Crystal & Space group & Case & Theory & Remark & Result \\
\hline
In1 O6 Sb3 & Pbca & (010) surface & ML-r²SCAN+rVV10 & - & ionization potential (IP) 5.89 eV \\
As1 Nb2 O8 Pd2 & C2/m & (101) surface & ML-r2SCAN & - & WF 5.73 eV \\
ordered Ca₂Sn₀.₁₂₅Si₀.₈₇₅O₄ & Cm & - & ML-r2SCAN & - & bulk modulus 100 GPa \\
La1 O8 P2 V1 & C2/m & - & ML-r2SCAN & without LO-TO splitting & maximum zone-center phonon frequency (no LO-TO splitting) 1154 cm^-1 \\
ScIn2CuSe2S2 & Cm & - & ML-HSE06 & - & estimated energy gap 1.51 eV \\
amorphous N30C37Si25H8 at 2.848 g/cm³ & - & - & ML-r²SCAN+rVV10 & a learned potential made the glass & formation energy -0.30 eV/atom \\
C15 Mg6 Ta10 & Im3̄m & - & ML-r2SCAN & - & αV/3 at 300 K 7.0 ppm/°C \\
Ca1 O3 Si1 & P2₁/c & (001) surface, from the bulk band edges & ML-r2SCAN & - & ionization potential (IP) 6.59 eV \\
ErSc2In3Te9 & P-4 & (210) surface & ML-r²SCAN+rVV10 & 4f levels left out & ionization potential (IP) 5.50 eV \\
K2Mo3O9(SeO3) & P63 & at 300 K & ML-r2SCAN & - & lattice thermal conductivity κl in the absence of isotopic disorder 1.16 W/(m·K) \\
Pd4Ir2SnTi2 & Pm & - & ML-r2SCAN & - & shear modulus μ 61 GPa \\
a-Mg₀.₆La₀.₄O₁.₂ on top of GaN & - & - & ML-r²SCAN with hybrid band edges & a learned potential made the glass; this method failed a lab check & ΔEc (Mg₀.₆La₀.₄O₁.₂ relative to GaN) 1.41 eV \\